Surrogate-model predictions

1. hafnon, HfSiO4, Na on Hf's site next to Ta on Hf's site: surrogate HSE06 (remark: shallow levels aren't counted) charge transition level (0/-2) below the conduction band minimum 5.91 eV
2. C (space group Fd-3m), Be on C's site next to interstitial Li: surrogate HSE06 (remark: shallow levels aren't counted) CBM-referenced depth of ε(0/-1) 4.07 eV
3. monoclinic HfO2 (space group P21/c), complex of an In atom occupying a Hf site and Na replacing a Hf atom: ML-HSE06 (remark: shallow levels aren't counted) transition level below conduction band (0/-1) 4.89 eV
4. c-In2O3, Mn at an interstitial site and the Ga-on-In substitution on neighbouring sites: ML-estimated HSE06 (remark: shallow levels aren't counted) transition level below conduction band (+3/+2) 1.21 eV